Formula & Symmetry & System & Functional & Remark & Result \\
\hline
BiTa$_{3}$O$_{9}$ & P2$_{1}$/m & - & ML-HSE06 hybrid DFT & - & predicted direct band gap 4.3 eV \\
K$_{6}$MgCl$_{8}$ & Fm$\bar{3}$m & - & ML-r2SCAN+rVV10 shifted to the HSE06 gap & - & predicted energy difference ΔE (absorption onset minus band gap) 0.03 eV \\
Ba3AlPS7 & Pnma & - & ML-r2SCAN and r2SCAN+rVV10 & - & optical birefringence 0.04 \\
Ca$_{3}$Ta$_{6}$Si$_{4}$O$_{26}$ & P$\bar{6}$2m & - & ML-r2SCAN meta-GGA & - & maximum shear piezoelectric charge constant 21 pC/N \\
RuNbO4 & Cmmm & - & ML-r2SCAN meta-GGA & - & maximum local magnetic moment 0.5 Bohr magnetons \\
PdZr$_{2}$In & P4/mmm & - & ML-r2SCAN meta-GGA & - & imaginary part of the interband dielectric function at 1.5 eV 21 \\
CaLa$_{2}$ZrO$_{6}$ & P1 & at 300 K & ML-r2SCAN meta-GGA & - & κ$_{L}$,c 2.8 W m-1 K-1 \\
HfFe$_{11}$ & Cmmm & - & ML-r2SCAN meta-GGA & - & K 160 GPa \\
Mn$_{3}$CoP$_{4}$ & Pm & - & ML-r2SCAN meta-GGA & - & energy of the lowest plasmon mode 22 eV \\
Th3Ta5Si11Os6C3 & P63/mmc & - & ML-r2SCAN meta-GGA & - & maximum local magnetic moment 0.15 Bohr magnetons \\
AgMgGaCl6 & P-31c & - & ML-r2SCAN meta-GGA & - & c$_{v}$ at 298 K 0.51 J/g·K \\
Cs$_{3}$Bi$_{2}$Br$_{9}$ & P$\bar{3}$m1 & tin-for-bismuth substitution & ML-HSE06 hybrid DFT & further charges may be stable & donor level (+1/0) below E$_{c}$ 1.8 eV \\
KHf2SbS6 & P-31m & - & ML-r2SCAN and r2SCAN+rVV10 & - & optical birefringence 0.86 \\
Zn$_{31}$SnO$_{16}$Se$_{16}$ & C2 & - & ML-HSE06 hybrid DFT & - & electronic polarizability volume 63 Å³ per formula unit \\
Sr2ZnNbO6 & Fm-3m & - & ML-r2SCAN meta-GGA & - & density of states at the Fermi energy 0.33 per eV per atom \\
Zr3Cr8Al & R3m & - & ML-r2SCAN meta-GGA & - & atomic volume 15 Å^3/atom \\